| Compound | Symmetry | Method | Remark | Highest optical phonon frequency at Γ [cm-1] |
|---|---|---|---|---|
| ordered Ba0.125Ca0.875F2 | Fm-3m | ML-r²SCAN | without LO-TO splitting | 422 |
| AuInTe2 | Ibam | ML-r²SCAN | without LO-TO splitting | 199 |
| Hf6NiBPO9 | I4/mmm | ML-r2SCAN+U | without LO-TO splitting | 866 |
| LaMg2Ti2Bi3O12 | P2_1/c | ML-r²SCAN | without LO-TO splitting | 745 |